Surrogate-model predictions for real and hypothetical materials (not first-principles results).

| Formula | Functional | Remark | Result |
|---|---|---|---|
| amorphous Ge26Al11Se41Sb22 | ML-HSE06 | a learned potential made the glass | predicted energy gap excluding band tails 1.73 eV |
| amorphous Ge₄₀S₁₉Se₂₀Si₂₁ | ML-HSE06 | a learned potential made the glass | predicted energy gap excluding band tails 1.83 eV |
| amorphous As₁₄Se₅Te₈₁ | ML-r2SCAN+D3 | a learned potential made the glass | predicted energy gap excluding band tails 0.89 eV |
| amorphous As16Sb10Se49Te25 | ML-r2SCAN+D3 | a learned potential made the glass | predicted energy gap excluding band tails 1.20 eV |
| amorphous SiTaMgOxNy (Si:Ta:Mg = 56:26:18, O:N = 77:23) | ML-r²SCAN | a learned potential made the glass | predicted E_g (with band tails) 2.81 eV |
| amorphous Al41S24Mg20La15 oxide | ML-HSE06 | a learned potential made the glass | predicted E_g (with band tails) 5.55 eV |
| amorphous YSiLaOxNy (Y:Si:La = 44:38:18, O:N = 81:19) | ML-r²SCAN | a learned potential made the glass | predicted E_g (with band tails) 3.47 eV |
| amorphous Al72Si16Ta12 oxide | ML-r²SCAN | a learned potential made the glass | predicted E_g (with band tails) 4.02 eV |
| amorphous AlSiOxNy (Al:Si = 64:36, O:N = 60:40) | ML-HSE06 | a learned potential made the glass | predicted E_g (with band tails) 4.15 eV |
| amorphous Ga₁₆Ge₁₂Se₇₂ | ML-HSE06 | a learned potential made the glass | predicted energy gap excluding band tails 2.08 eV |
| amorphous Si55Al45 oxynitride with 36% N | ML-r²SCAN | a learned potential made the glass | predicted E_g (with band tails) 3.52 eV |
| amorphous Sb46Ge4Se50 | ML-r2SCAN+D3 | a learned potential made the glass | predicted energy gap excluding band tails 1.28 eV |
| amorphous Si72Ta18Sc10 oxynitride with 25% N | ML-r²SCAN | a learned potential made the glass | predicted E_g (with band tails) 2.78 eV |
| amorphous LaSiAlTiOxNy (La:Si:Al:Ti = 42:39:11:8, O:N = 69:31) | ML-r²SCAN | a learned potential made the glass | predicted E_g (with band tails) 2.74 eV |
| amorphous Ga14Sb7Te79 | ML-HSE06 | a learned potential made the glass | predicted energy gap excluding band tails 1.20 eV |
| amorphous As38Ge17Si9Te29Sb7 | ML-r2SCAN+D3 | a learned potential made the glass | predicted energy gap excluding band tails 1.14 eV |
| amorphous Sb69Y28Ti3 oxide | ML-HSE06 | a learned potential made the glass | predicted E_g (with band tails) 3.85 eV |
| amorphous Y₀.₅₁Si₀.₂₆Ba₀.₂₃O₁.₅₁₅ | ML-r²SCAN | a learned potential made the glass | predicted E_g (with band tails) 4.11 eV |
| amorphous As₃₂Ge₂₂Se₂₂Te₂₄ | ML-HSE06 | a learned potential made the glass | predicted energy gap excluding band tails 1.59 eV |
| amorphous As₁₆Sb₁₆Se₆₈ | ML-HSE06 | a learned potential made the glass | predicted energy gap excluding band tails 1.78 eV |
| amorphous Si83Ta13Mg4 oxynitride with 39% N | ML-HSE06 | a learned potential made the glass | predicted E_g (with band tails) 3.40 eV |
| amorphous As₁₀Ga₁₇Te₇₃ | ML-r2SCAN+D3 | a learned potential made the glass | predicted energy gap excluding band tails 0.95 eV |
| amorphous Mg36Si34Al20Sc10 oxide | ML-r²SCAN | a learned potential made the glass | predicted E_g (with band tails) 4.28 eV |
| amorphous Y50Si40Ti10 oxynitride with 35% N | ML-r²SCAN | a learned potential made the glass | predicted E_g (with band tails) 2.60 eV |
| amorphous Ge₆S₁₅Sb₂₀Se₄₁Si₁₈ | ML-r2SCAN+D3 | a learned potential made the glass | predicted energy gap excluding band tails 1.77 eV |
| amorphous La61Al27Si12 oxide | ML-HSE06 | a learned potential made the glass | predicted E_g (with band tails) 5.21 eV |
| amorphous As₁₇Ga₆Te₇₇ | ML-r2SCAN+D3 | a learned potential made the glass | predicted energy gap excluding band tails 0.91 eV |
| amorphous Si15As7S33Te45 | ML-HSE06 | a learned potential made the glass | predicted energy gap excluding band tails 1.81 eV |
| amorphous YSiOxNy (Y:Si = 62:38, O:N = 64:36) | ML-r²SCAN | a learned potential made the glass | predicted E_g (with band tails) 3.24 eV |
| amorphous SiScYOxNy (Si:Sc:Y = 53:34:13, O:N = 64:36) | ML-HSE06 | a learned potential made the glass | predicted E_g (with band tails) 4.22 eV |
| amorphous Mg96Al4 oxide | ML-HSE06 | a learned potential made the glass | predicted E_g (with band tails) 4.25 eV |
| amorphous Ge72Sc28 oxynitride with 36% N | ML-r²SCAN | a learned potential made the glass | predicted E_g (with band tails) 2.83 eV |